Machine-learning estimates for known or invented materials.

Calculations on Li3CN2 in P21/c with ML-r²SCAN yield a F_vib including zero-point energy at 1000 K of -144 meV atom⁻¹.
Calculations on zinc(II) chloride in P21/c with ML-r²SCAN yield a F_vib including zero-point energy at 1000 K of -428 meV atom⁻¹.